Estimates, from a fitted model

# ML-estimated bandgap [electron volts]; ML-estimated thermal conductivity [W/(m K)]
Sr₀.₂₄TiCa₀.₇₆GeO₅ is 3.5 2.47
Na2La2BaGe2S9 is 3.2 1.01
In₃.₅Ga₀.₅Se₉ is 1.6 0.75
Ba₂CuMoO₆ is 2.0 2.31
N₃OZn₂ is 3.2 8.7
Ag₁₅K₃Rh₄Se₁₅ is 0.9 0.313
CuLi₂S₄Sn is 1.8 2.95
InO₆RbTe₂ is 3.9 1.28
ClNaORb₂ is 3.4 0.96
CuGaMg₂Te₄ is 1.8 2.97
Eu₂GeS₃.₉₆O₀.₀₄ is 2.0 1.32
KSiP₀.₉Sb₀.₁S₄ is 2.9 1.15
Cd₀.₉₂Zn₀.₀₈Te is 1.6 2.84
FeO₉Sr₃Ta₂ is 2.1 2.01
Be0.2Zn0.8O is 3.9 13.7
BaGa₂Se₆Si (space group R3) is 2.8 0.65